# ML estimates (not simulated directly)

- rhombohedral Mn3 O6 W1 [No. 148]: ML-r²SCAN+U predicted E_gap with SO coupling 1.87 eV
- Mn5V3CdCl21 [Cmce]: ML-r²SCAN+U+rVV10 energy of zero-point lattice vibrations 32.0 meV atom⁻¹